# Surrogate-model predictions for possibly hypothetical materials (not first-principles results)

We ran ML-HSE06 on Bi3Ga9S21Sc2 in Ama2 and found that its predicted band gap is 2.94 eV.

When Pd3Sn (110)/AgInS2 (101) is calculated with ML-r²SCAN+rVV10 with HSE06 band edges (remark: this method failed a lab check), the electron barrier is 0.41 eV.

We ran ML-r2SCAN on Co3Ge in Im-3m and found that its mean linear thermal expansion at 300 K is 12.2 ppm/K.

We ran ML-r2SCAN on NbGe2 on AlGaSb2 (110) and found that its interface energy is 1.11 J/m².